# Learned estimates of DFT results for possibly hypothetical materials

(010)-oriented orthorhombic rubidium orthophosphate surface (space group Pnma), from the bulk band edges by ML-r2SCAN => ionization potential 3.75 eV
(110)-oriented tetragonal Ta2Ir2GeSi surface (space group P-4m2), from the bulk band edges by ML-HSE06 => ionization potential 4.85 eV